Q: What does ML-DFT-r2SCAN give for a (10-1)-oriented surface of K2SeO4 (P21/c) (from the bulk band edges)?
A: The ionization energy is 6.67 eV.

Q: What does ML-r²SCAN+rVV10 give for the (11-1) surface of Na4Ga2S5 (P21/c) (from the bulk band edges)?
A: The ionization energy is 5.17 eV.

Q: What does ML-DFT-HSE06 give for the (110) surface of Sr2Ga2·8H2O (C2/c) (from the bulk band edges)?
A: The ionization energy is 6.44 eV.

Task: estimate the ML-DFT-r2SCAN result for a (102)-oriented surface of ScGa(PO4)2 (I-4m2) (from the bulk band edges).
Answer: ionization energy 8.29 eV

Task: estimate the ML-DFT-r2SCAN result for the (0001) surface of MgBe3C2 (P63mc) (from the bulk band edges).
Answer: ionization energy 2.79 eV

Q: What does ML-DFT-r2SCAN give for a (011)-oriented surface of α-Ba2P2O7 (from the bulk band edges)?
A: The ionization energy is 5.07 eV.

Q: What does ML-DFT-HSE06 give for the (0001) surface of DyZnPO (R-3m) (from the bulk band edges) (remark: 4f levels left out)?
A: The ionization energy is 4.48 eV.

Task: estimate the ML-DFT-HSE06 result for a (111)-oriented surface of Be6TeS5 (C2/m) (from the bulk band edges).
Answer: ionization energy 6.11 eV

Q: What does ML-r²SCAN+rVV10 give for a (001)-oriented surface of strontium gallium phosphide (SrGa2P2) (P2/m) (from the bulk band edges)?
A: The ionization energy is 3.62 eV.

Task: estimate the ML-DFT-HSE06 result for a (10-1)-oriented surface of SrTl2(P2O7)2 (P-1) (from the bulk band edges).
Answer: ionization energy 8.79 eV

Q: What does ML-DFT-HSE06 give for a (501)-oriented surface of strontium calcium oxide (SrCa2O6) (C2) (from the bulk band edges)?
A: The ionization energy is 5.59 eV.

Q: What does ML-DFT-HSE06 give for a (100)-oriented surface of Y4As2Se3 (Cmcm) (from the bulk band edges)?
A: The ionization energy is 4.79 eV.

Task: estimate the ML-DFT-HSE06 result for a (010)-oriented surface of cesium thulium magnesium telluride (CsTmMgTe3) (Cmcm) (from the bulk band edges) (remark: 4f levels left out).
Answer: ionization energy 3.21 eV

Task: estimate the ML-DFT-r2SCAN result for the (110) surface of YTaO4 (C2/c) (from the bulk band edges).
Answer: ionization energy 5.64 eV

Q: What does ML-DFT-HSE06 give for a (101)-oriented surface of lead ruthenium iodide (Pb6RuI10) (P-1) (from the bulk band edges)?
A: The ionization energy is 5.71 eV.

Task: estimate the ML-DFT-r2SCAN result for a (010)-oriented surface of MgGeO3 (P-1) (from the bulk band edges).
Answer: ionization energy 7.23 eV